Rough figures, taken from calculations and perturbed at random

Crystal, Symmetry, Case, Method, Remark, Result
SeZn, -, "magnesium–vacancy pair moving on the zinc sublattice, -2 charge state", approximate r²SCAN, -, migration barrier for 3D diffusion 1.27 eV
In₂O₃, Ia3̄, "migration of the titanium interstitial, bixbyite, +4 charge state", approximate r²SCAN, "In r2SCAN a form with the displaced host atom further from the guest, or the host further rearranged, lies up to 0.2 eV below the lowest compact form", migration barrier for 3D diffusion 1.56 eV
SiC, F-43m, "Pd migration by the interstitial mechanism, 3C, charge 0", approximate r²SCAN, -, migration barrier for 3D diffusion 1.44 eV
Ag, -, migration of the oxygen interstitial, approximate r²SCAN, -, migration barrier for 3D diffusion 0.56 eV
HfO₂, P2₁/c, "migration of the hydrogen interstitial, monoclinic, -1 charge state", approximate r²SCAN, The r2SCAN search in the smaller supercell gave a path whose top lies 0.5 eV above this path's highest saddle in that same cell, migration energy in the (1 0 0) plane 1.35 eV
BeO, P6₃mc, "migration of the arsenic interstitial, wurtzite, -1 charge state", approximate HSE06, -, migration barrier for 3D diffusion 0.81 eV
O₂Sn, P4₂/mnm, "migration of the tungsten interstitial, rutile, +3 charge state, unpaired electrons: 1", approximate r²SCAN, "r2SCAN's barrier changed by +0.36 eV from the smaller supercell to the larger, so it may not be converged in the cell's size; In r2SCAN, at the lowest form, a mostly filled level lies 0.40 eV above the host's conduction edge, so with that method's gap the defect may not hold this charge there", migration energy in the (0 0 1) plane 1.16 eV
AlAs, F-43m, "Ti migration by the interstitial mechanism, zinc-blende, charge +1, unpaired electrons: 3", approximate r²SCAN, -, migration barrier for 3D diffusion 1.98 eV
Ge, Fd-3m, "Mo migration by the interstitial mechanism, diamond-cubic, charge 0", approximate HSE06, "At the highest saddle the closed shell isn't the lowest electronic state; If the spin changes on the way, to 2 unpaired electrons, the barrier in r2SCAN in the smaller cell could be as low as 0.80 eV; If the spin changes on the way, to 4 unpaired electrons, the barrier in r2SCAN could be as low as 0.80 eV; If the spin changes on the way, to 4 unpaired electrons, the barrier in HSE06 could be as low as 0.87 eV", migration barrier for 3D diffusion 1.84 eV
Ni, Fm-3m, "Cr migration by the vacancy mechanism, fcc, on Ni's site, paired with a vacancy of Ni", approximate r²SCAN, -, migration barrier for 3D diffusion 1.65 eV
C, Fd3̄m, "migration of the gold interstitial, diamond-cubic, +1 charge state", approximate r²SCAN, -, migration barrier for 3D diffusion 4.96 eV
Al₅O₁₂Y₃, Ia3̄d, "migration of the chlorine interstitial, garnet, +1 charge state", approximate r²SCAN, -, migration barrier for 3D diffusion 1.08 eV